Machine-learning estimates, not calculations

Formula	Method	Work of interfacial separation [J m⁻²]
SrRuO<sub>3</sub> (010)/SrNbO<sub>3</sub> (101)	estimated r2SCAN+rVV10	4.11